Surrogate-model predictions:

| Formula | Space group | Case | Method | Remark | Result |
|---|---|---|---|---|---|
| Mg3Ga electrode on ZrO2, interfacial oxygen 4.5 nm⁻² | - | - | ML-r2SCAN | a learned potential made the glass; this method failed a lab check | Φm,eff 3.49 eV |
| CaSc4Pt5 | P4/mmm | - | ML-r2SCAN | - | bare plasma frequency ωpl 5.81 eV |
| RuAl(110)/WSSe monolayer (S side down) junction | - | - | ML-r²SCAN+rVV10 | - | unrelaxed interfacial cleavage energy 1.39 J/m2 |
| PdV electrode on Al2O3 | - | - | ML-r2SCAN | a learned potential made the glass; this method failed a lab check | Φm,eff 4.39 eV |
| P213 CoSi(111) on P3121 GeO2(10-11) | - | - | ML-r²SCAN+rVV10 with HSE06 band edges | this method failed a lab check | n-type Schottky barrier 1.07 eV |
| NaGaI4 | P21/c | - | ML-r2SCAN | - | enthalpy of formation -0.90 eV per atom |
| copper niobium selenide | P-43m | - | ML-r²SCAN, quasi-harmonic to first order | - | αV/3 at 300 K (r2SCAN) 13.8 ppm/K |
| potassium nickel phosphate | Pnma | - | ML-HSE06 | - | electronic contribution to the dielectric constant 2.79 |
| CaAu2SnGeTe4 | P1 | - | ML-r2SCAN | - | electronic contribution to the dielectric constant 17.8 |
| amorphous As oxynitride with 36% N | - | - | ML-r2SCAN | a learned potential made the glass | energy of formation per atom -1.19 eV per atom |
| Hf(0001) in contact with GeO2(110) (rutile type) | - | - | ML-r²SCAN+rVV10 | this method failed a lab check | reversible work per unit area to separate the interface into two free surfaces 3.69 J/m2 |
| (112) CaAu2Fe2 surface | P4/nmm | - | ML-r2SCAN | - | workfunction 3.83 eV |
| Tl2NpPuSe4 | P2/m | - | ML-r²SCAN and r²SCAN+rVV10 | - | electronic contribution to the dielectric constant 8.3 |
| (012) Cs5Cu2Au3Se5 surface | Immm | from the bulk band edges | ML-HSE06 | - | ionization energy 4.24 eV |
| Si-In-B-O glass (cation ratio Si:In:B = 80:14:6) | - | - | ML-r2SCAN | a learned potential made the glass | DC dielectric constant 4.87 |
| La3MgO | Imm2 | - | ML-r²SCAN+rVV10 | - | K0 47.6 GPa |
| Ca3In2N4 | P21/c | - | ML-r2SCAN | - | electronic contribution to the dielectric constant 6.59 |
| (101) MnCoAl2 surface | P4/mmm | - | ML-r2SCAN | - | ΔE_O* (r2SCAN) -1.59 eV |
| Mg3Be12Zn6Cd3Ge3Te28 | C2 | - | ML-r²SCAN+rVV10 | - | predicted band gap 0.40 eV |
| Mg3(BO3)2 | Pnnm | - | ML-r2SCAN | - | hole effective mass 3.7 m_0 |
| hexagonal Si3N4(10-10)/monoclinic LaVO4(001) | - | - | ML-r²SCAN+rVV10 with HSE06 band edges | - | valence band offset Ev(Si3N4) − Ev(LaVO4) 2.28 eV |
| In13Mn2 | I4/m | - | ML-r2SCAN | - | predicted band gap 0.00 eV |
| C18H28Br4N4O10Se2Co | P-1 | - | ML-r²SCAN+rVV10 | - | hole effective mass 18.4 m_0 |
| SrCa2Mg10Be5O18 | P21/c | O self-interstitial, in the growth regime where the defect forms most readily | ML-r²SCAN with HSE06 band edges | further charges may be stable | energy of defect formation with the Fermi level at the gap centre 1.98 eV |
| Tl2Be2O3 | I213 | - | ML-r2SCAN | - | K0 45.0 GPa |
| Ti2Si3Pd6RhAu | Immm | - | ML-r2SCAN | - | intrinsic resistivity at 300 K 64 μΩ cm |
| α-B6O(10-11) contacted by hexagonal ScB2(0001) | - | - | ML-r²SCAN+rVV10 with HSE06 band edges | this method failed a lab check | n-type Schottky barrier 1.06 eV |
| (112) Ac3ThTa6V2Si6Sn2 surface | I4/mmm | - | ML-r2SCAN | - | workfunction 3.57 eV |
| amorphous Si75Ni25 | - | - | ML-r2SCAN | a learned potential made the glass | ΔE_form 0.08 eV per atom |
| Ga4Cd2Al3 | Amm2 | (013) surface | ML-r2SCAN | - | surface energy σ 0.53 J/m2 |
| KMg2Cl5 | Cmcm | - | ML-r2SCAN | - | enthalpy of formation -2.17 eV per atom |
| In0.25Al0.75P0.875Sb0.125–GaAs heterointerface on GaAs(001) | - | - | ML-HSE06 with spin–orbit coupling | this method failed a lab check | conduction band offset Ec(GaAs) − Ec(In0.25Al0.75P0.875Sb0.125) 0.01 eV |